These calculated values have been blurred a little, so none is exact.

For the ε(1-/3-) − Ev for Mg on Hf's site next to Sc on Hf's site in HfO2 (Pca21), the approximate DFT (r2SCAN) value is about 1.1 eV.
We consider a substitutional Zn impurity at the Ga site paired with a substitutional Si impurity at the In site in CuAu-I ordered In₀.₅Ga₀.₅As (ordered alloy phase), for which the approximate hybrid DFT (HSE06) complex binding energy (isolated defects minus complex) for EF at midgap is 0.02 eV.
As for the N–vacancy pair moving on the O sublattice in GeO₂ (P4₂/mnm, no. 136, rutile, charge state +1), the E_mig for 3D diffusion with approximate hybrid DFT (HSE06) comes out at 2.6 eV.
The approximate HSE06+SOC value of the energy of segregation from the bulk for a substitutional phosphorus impurity at the a-Ti₀.₅₀(Si,Ge)0.50-on-Si₀.₅Ge₀.₅ contact (sample 15, atomic plane 1, Si site 1, first shell of 3 Ge and 1 Si) is -0.62 eV.
